Surrogate-model predictions for known or invented materials (not simulated directly).

compound  functional  remark  interfacial work of separation [J/m^2]
cubic HgF2(110) covered by trigonal Ba3MgNb2O9(0001)  ML-r²SCAN+rVV10  this method failed a lab check  1.65
rhombohedral Cs2O(0001) covered by trigonal TiSe2(0001)  ML-r²SCAN+rVV10  this method failed a lab check  0.63
InSe(0001) (P-6m2) covered by hexagonal Zr(0001)  ML-r²SCAN+rVV10  this method failed a lab check  2.15
orthorhombic Ba2PdF6(100) covered by cubic Al(110)  ML-r²SCAN+rVV10  this method failed a lab check  1.38
Im-3m Mo(110) on P63/mmc Mg(10-11)  ML-r²SCAN+rVV10  this method failed a lab check  2.85
P3221 SiO2(10-10) on I4/mmm CsAuCl3(001)  ML-r²SCAN+rVV10  this method failed a lab check  0.87
cubic TaN(100) covered by cubic NiSi2(111)  ML-r²SCAN+rVV10  this method failed a lab check  2.07
orthorhombic Zn2SnO4(010) [spinel (110)] covered by tetragonal NdSF(001)  ML-r²SCAN+rVV10  this method failed a lab check  1.48
trigonal SiO2(10-11) covered by orthorhombic Au2O3(010), coincidence cell 2  ML-r²SCAN+rVV10  this method failed a lab check  2.42
cubic Ca2Ta2O7(100) covered by tetragonal PrOI(001), coincidence cell 2  ML-r²SCAN+rVV10  this method failed a lab check  0.27
trigonal Cs2PtC2(10-10) covered by cubic Pt(100)  ML-r²SCAN+rVV10  this method failed a lab check  0.81
orthorhombic PbZrO3(100) covered by hexagonal Ti2AlN(0001)  ML-r²SCAN+rVV10  this method failed a lab check  1.96